According to ML-HSE06+SOC, GaAs0.5Sb0.5/Al0.8125Ga0.1875P0.25Sb0.75 on GaAs(001) (remark: this method failed a lab check) has a valence-band edge of the first layer above that of the second layer of 0.1 eV.

According to ML-HSE06+SOC, the In0.25Ga0.75As0.3125Sb0.6875/InGaP (In fraction 0.6875) heterojunction (substrate: InP(001)) (remark: this method failed a lab check) has a valence-band edge of the first layer above that of the second layer of 1.0 eV.

According to ML-HSE06+SOC, the MgZnO (Mg fraction 0.125)/gallium nitride heterojunction (substrate: Mg0.125Zn0.875O(10−10)) (remark: this method failed a lab check) has a valence-band edge of the first layer above that of the second layer of -0.1 eV.

At the ML-HSE06+SOC level, Zn0.8125Mg0.1875S0.0625Se0.9375/In0.8125Ga0.1875As0.9375P0.0625 on Si(001) (remark: this method failed a lab check) shows a valence-band edge of the first layer above that of the second layer of -1.3 eV.

At the ML-HSE06+SOC level, In0.25Ga0.75As0.25Sb0.75/In0.25Al0.75As0.125Sb0.875 on InP(001) (remark: this method failed a lab check) shows a valence-band edge of the first layer above that of the second layer of 0.2 eV.

According to ML-HSE06+SOC, the SiGe (Ge fraction 0.84375)/SiGe (Ge fraction 0.03125) heterojunction (substrate: Si(110)) (remark: this method failed a lab check) has a valence-band edge of the first layer above that of the second layer of 0.9 eV.

According to ML-HSE06+SOC, the In0.5625Al0.4375As0.9375P0.0625/Hg0.5Cd0.5S0.8125Te0.1875 heterojunction (substrate: CdS(001)) (remark: this method failed a lab check) has a valence-band edge of the first layer above that of the second layer of 0.2 eV.

According to ML-HSE06+SOC, the ZnCdSe (Zn fraction 0.5)/GaAsP (P fraction 0.25) heterojunction (substrate: GaAs(110)) (remark: this method failed a lab check) has a valence-band edge of the first layer above that of the second layer of -0.6 eV.